Estimates, from a fitted model

For each compound: ML-estimated band gap E_g [electron volts]; ML-estimated formation enthalpy [eV/atom]
Sm5I11 | 1.50 -1.7
KP2 | 1.85 -0.47
KPS3 | 2.82 -0.8
CsPdI3 | 1.26 -0.9
Sn2Sb2Te4O | 0.56 -0.43
Na0.2Li1.8GeO3 | 5.59 -2.2
Mg0.15Ga2SSe0.85 (#187) | 2.33 -1.0
Be4P3 | 1.43 -0.48
Sr0.3Ca0.3Mn0.316MoPb0.084O4 | 2.48 -2.4
Zn0.86Cd0.14Te | 2.15 -0.58
Na4CrSbO6 | 2.61 -2.0
Pb2NdNbO6 | 3.01 -2.4
O1.5Al0.5Cu | 1.84 -1.8
Tl2.1H2C3.9BrF3 | 3.56 -0.71
KCuZr0.5Ge0.5Se3 | 1.24 -1.0
Eu3Bi4S8.2Se0.8 | 0.98 -1.2
KSnNbS5 (#55) | 1.56 -1.0
Na0.13K0.87Ag2PS4 | 2.91 -0.59
Rb4.95K0.05SiAs3 | 1.21 -0.56
CsTaS3 | 1.15 -1.3
Cs0.44Rb0.56HgI3 | 2.62 -0.9
Zr0.99Hf0.01Se2 | 1.13 -1.5
NaLi2P | 2.12 -0.69
Rb3Na3Si8O19 | 6.70 -2.9
CsI0.25Br0.75O2F2 | 4.13 -1.3
CsPSe2 | 2.05 -0.71
Cu1.88Rb0.12SnS3 | 1.11 -0.47
Ho1.35Cr0.65O3 | 3.08 -3.4
Tl2InSe4Br | 1.56 -0.47
Fe0.6SiOs0.4S | 0.81 -0.50
Li0.3Na0.7F | 11.33 -3.1
NaB9PbO15 | 4.33 -2.5